Estimates for ideal, clean interfaces

Compound; Method; Remark; Work of separation [J m-2]
Zr(0001) deposited on TaB(101); ML-r²SCAN+rVV10; this method has passed no lab check, and failed one on pairs that react; 4.26
HfN(100) (Fm-3m)/Tl₂PtCl₆(100) (Fm-3m) interface; ML-r²SCAN+rVV10; this method failed a lab check: work of separation; 0.95
Pm-3m CoGa(110) on I4/mmm Y2BiO2(001); ML-r²SCAN+rVV10; -; 2.76
MgAu(110) (Pm-3m)/MgBe₂N₂(10-11) (P-3m1) interface; ML-r²SCAN+rVV10; this method failed a lab check: work of separation; 0.7
TaNi₃(010) (Pmmn)/MgB₄(101) (Pnma) interface; ML-r²SCAN+rVV10; this method failed a lab check: work of separation; 4.08
Ba₂ZnN₂(001) (I4/mmm)/Ba₂ZnO₃(001) (C2/c) interface; ML-r²SCAN+rVV10; -; 0.77
Cs(100) (Im-3m)/WC(10-10) (P-6m2) interface; ML-r²SCAN+rVV10; -; 1
Hf₅Si₃(0001) (P6₃/mcm)/MnTe(10-10) (P6₃/mmc) interface; ML-r²SCAN+rVV10; this method failed a lab check: work of separation; 1.96
Hf(0001) (P6₃/mmc)/In₆WO₁₂(0001) (R-3) interface; ML-r²SCAN+rVV10; this method failed a lab check: work of separation; 4.54
Fd-3m LaRh2(111) on I4/mmm Pt2Si(101); ML-r²SCAN+rVV10; -; 2.87
Pm-3m YMg(100) on Pnma NiSi(111); ML-r²SCAN+rVV10; -; 3.36
R3m ZrCl2(0001) on R-3m RbTmO2(0001); ML-r²SCAN+rVV10; -; 0.17
Ba₃SnO(100) (Pm-3m)/ZnGeAs₂(100) (I-42d) interface; ML-r²SCAN+rVV10; this method failed a lab check: work of separation; 1.74
YPt₃(111) (Pm-3m)/VNi₃(112) (I4/mmm) interface; ML-r²SCAN+rVV10; -; 4.04
Ti₂N(210) (P4₂/mnm)/K₃Sb(10-10) (P6₃/mmc) interface; ML-r²SCAN+rVV10; this method failed a lab check: work of separation; 0.98
Ag₂SeO₄(001) (Fddd)/LaYO₃(110) (Pnma) interface; ML-r²SCAN+rVV10; -; 1.34
Sn(100) (I4₁/amd)/NbAs₂(20-1) (C2/m) interface; ML-r²SCAN+rVV10; -; 1.44
TaS₂(0001) (P6₃/mmc)/Ag₂F(01-11) (P-3m1) interface; ML-r²SCAN+rVV10; -; 0.94
KLuS₂(10-14) (R-3m)/CdSe(110) (F-43m) interface; ML-r²SCAN+rVV10; -; 0.54
NiAl(110) deposited on ZrSi₂(001); ML-r²SCAN+rVV10; this method has passed no lab check, and failed one on pairs that react; 2.71
Au(111) (Fm-3m)/Sr₂NI(11-20) (R-3m) interface; ML-r²SCAN+rVV10; this method failed a lab check: work of separation; 1.09
La(001) deposited on Nb₂O₅(110); ML-r²SCAN+rVV10; this method failed a lab check: a work of adhesion's change between two substrates; 2.66
NiSi₃P₄(100) (I-42m)/HfO₂(100) (Pca2₁) interface; ML-r²SCAN+rVV10; -; 0.69
Re(0001) on CaO(001) (rock salt structure); ML-r²SCAN+rVV10; this method failed a lab check: a work of adhesion's change between two substrates; 1.07
RbSmO₂(10-14) (R-3m)/KMgF₃(110) (Pm-3m) interface; ML-r²SCAN+rVV10; -; 0.61
TiAl(110) (P4/mmm)/MoGe₂(001) (Pnma) interface; ML-r²SCAN+rVV10; -; 3.16
Pt(100) (Fm-3m)/Ta₃N₅(001) (Cmcm) interface; ML-r²SCAN+rVV10; this method failed a lab check: work of separation; 2.43
Fm-3m SnTe(100) on Pnma Ca2Sn(100); ML-r²SCAN+rVV10; -; 1.1
SrRuO₃(100) (Pnma)/CsCl(110) (Pm-3m) interface; ML-r²SCAN+rVV10; this method failed a lab check: work of separation; 0.88
As(0001) (R-3m)/CaTe(100) (Fm-3m) interface; ML-r²SCAN+rVV10; this method failed a lab check: work of separation; 0.34
Au(001) on Re-ended ReB2(0001) (rhenium diboride structure); ML-r²SCAN+rVV10; this method has passed no lab check, and failed one on pairs that react; 3.59
TaN(100) (Fm-3m)/MnF₂(100) (P4₂/mnm) interface; ML-r²SCAN+rVV10; this method failed a lab check: work of separation; 1.29